{"formula": "Ti4P3 on an InGaAs2(001) substrate", "xc": "ML-DFT (r2SCAN)", "interfacial energy [J/m^2]": 0.7}
{"formula": "VN on a ZnS(110) substrate", "xc": "ML-DFT (r2SCAN)", "interfacial energy [J/m^2]": 0.9}
{"formula": "ZrB12 on an InGaP2(110) substrate", "xc": "ML-DFT (r2SCAN)", "interfacial energy [J/m^2]": 1.5}
{"formula": "Ca5Au3 on a BeTe(001) substrate", "xc": "ML-DFT (r2SCAN)", "interfacial energy [J/m^2]": -1.2}
{"formula": "NiAs on ZnTe(110)", "xc": "ML-DFT (r2SCAN)", "interfacial energy [J/m^2]": 1.0}
{"formula": "Nb3Sn on a SiGe(100) substrate", "xc": "ML-DFT (r2SCAN)", "interfacial energy [J/m^2]": 0.5}
{"formula": "Mo2N on a Si(110) substrate, with interfacial Hf", "xc": "ML-DFT (r2SCAN)", "interfacial energy [J/m^2]": 0.4}
{"formula": "Ni3Sb on an O-terminated diamond(111) substrate", "xc": "ML-DFT (r2SCAN)", "interfacial energy [J/m^2]": -2.0}
{"formula": "AuGa on a diamond(100) substrate", "xc": "ML-DFT (r2SCAN)", "interfacial energy [J/m^2]": 4.1}
{"formula": "YIn3 on an AlGaAs2(110) substrate", "xc": "ML-DFT (r2SCAN)", "interfacial energy [J/m^2]": 0.3}
{"formula": "ZrSi on AlN(0001)", "xc": "ML-DFT (r2SCAN)", "interfacial energy [J/m^2]": 2.3}
{"formula": "Nb2AlC on a Si(100) substrate, with interfacial Se", "xc": "ML-DFT (r2SCAN)", "interfacial energy [J/m^2]": 0.6}
{"formula": "PdSn on an InGaAs2(110) substrate", "xc": "ML-DFT (r2SCAN)", "interfacial energy [J/m^2]": 0.7}
{"formula": "HfSi2 on F-terminated diamond(111)", "xc": "ML-DFT (r2SCAN)", "interfacial energy [J/m^2]": -4.2}
{"formula": "PdH on a CdTe(001) substrate", "xc": "ML-DFT (r2SCAN)", "interfacial energy [J/m^2]": 0.2}
{"formula": "MoNi3 on a Si(110) substrate, with interfacial B", "xc": "ML-DFT (r2SCAN)", "interfacial energy [J/m^2]": -0.2}
{"formula": "La2Sn5 on GaP(110)", "xc": "ML-DFT (r2SCAN)", "interfacial energy [J/m^2]": 0.3}
{"formula": "NiSi2 on a 3C-SiC(110) substrate", "xc": "ML-DFT (r2SCAN)", "interfacial energy [J/m^2]": 2.0}
{"formula": "AuIn2 on a CdZnTe2(001) substrate", "xc": "ML-DFT (r2SCAN)", "interfacial energy [J/m^2]": 0.5}
{"formula": "Mg2Au on a BAs(001) substrate", "xc": "ML-DFT (r2SCAN)", "interfacial energy [J/m^2]": 0.5}
{"formula": "Hf2Ni on ZnSe(001)", "xc": "ML-DFT (r2SCAN)", "interfacial energy [J/m^2]": 0.0}
{"formula": "PdGe on GaN(000-1)", "xc": "ML-DFT (r2SCAN)", "interfacial energy [J/m^2]": 1.6}
{"formula": "Na on an InP(110) substrate", "xc": "ML-DFT (r2SCAN)", "interfacial energy [J/m^2]": -0.6}
{"formula": "Yb3Ge5 on a Si(100) substrate", "xc": "ML-DFT (r2SCAN)", "interfacial energy [J/m^2]": 0.8}
{"formula": "Ti2In5 on an AlN(0001) substrate", "xc": "ML-DFT (r2SCAN)", "interfacial energy [J/m^2]": 1.8}
{"formula": "Hf5Si3 on a Ga2AsP(110) substrate", "xc": "ML-DFT (r2SCAN)", "interfacial energy [J/m^2]": 0.5}
{"formula": "YPt3 on an AlN(0001) substrate", "xc": "ML-DFT (r2SCAN)", "interfacial energy [J/m^2]": 1.6}
{"formula": "Yb3Si5 on CdS(10-10)", "xc": "ML-DFT (r2SCAN)", "interfacial energy [J/m^2]": -0.6}
{"formula": "Nb3In on a β-Ga2O3(-201) substrate", "xc": "ML-DFT (r2SCAN)", "interfacial energy [J/m^2]": -0.7}
{"formula": "NiSi on an α-Ga2O3(0001) substrate", "xc": "ML-DFT (r2SCAN)", "interfacial energy [J/m^2]": -0.4}
{"formula": "TaV2 on an α-Ga2O3(11-20) substrate", "xc": "ML-DFT (r2SCAN)", "interfacial energy [J/m^2]": -3.0}
{"formula": "Nb3Ga2 on an AlP(110) substrate", "xc": "ML-DFT (r2SCAN)", "interfacial energy [J/m^2]": 1.1}